## monolayer PdSe2 on Ir(111)
ML-r2SCAN+rVV10 with HSE06 band edges results
remark: this method failed a lab check
electron barrier: 1.1 eV

## monolayer MoTe₂ contacted by PtTe
ML-r2SCAN+rVV10 with HSE06 band edges results
remark: this method failed a lab check
electron barrier: 1.0 eV

## monolayer BiOCl contacted by Pd(110)
ML-r2SCAN+rVV10 with HSE06 band edges results
remark: this method failed a lab check
electron barrier: 0.0 eV

## monolayer ZrSe₂ contacted by Y(0001)
ML-r2SCAN+rVV10 with HSE06 band edges results
remark: this method failed a lab check
electron barrier: 0.3 eV